Properties predicted by machine learning for materials that may not exist (not simulated directly).

According to ML-HSE06, V(O) in C₁₂H₉NO₄ (P1̄, triclinic) (remark: further charges may be stable) has a (0/-) charge transition level above the VBM of 2.66 eV. According to ML-HSE06, AgCuNa₁₀Rb₃Sb₂As₃ (I4/mmm, tetragonal) has an estimated band gap of 1.21 eV. At the ML-r²SCAN+U and HSE06 level, Ni2Ga2Ge2O9 (P-3c1) shows an ion-clamped dielectric constant of 3.98. According to ML-r²SCAN+rVV10, amorphous Hf₀.₈₆Si₀.₀₈La₀.₀₆O₁.₉₇ (remark: a learned potential made the glass) has a ΔE_form of -3.68 eV atom⁻¹. According to ML-r²SCAN+rVV10 with HSE06 band edges, SiC(110) (F4̄3m) covered by KTaO₃(100) has a valence band offset (KTaO₃ relative to SiC) of -2.30 eV. According to ML-r²SCAN, SiO₂ covered by W₃Re (remark: a learned potential made the glass; this method failed a lab check) has an effective work function of 4.19 eV. According to ML-r²SCAN+rVV10, the Au(111)/LaNbO₄(110) interface (remark: this method failed a lab check) has a separation work of 0.64 J m⁻². According to ML-r²SCAN, Ag36PtSn23 (R3) has a ΔEf of 0.04 eV atom⁻¹.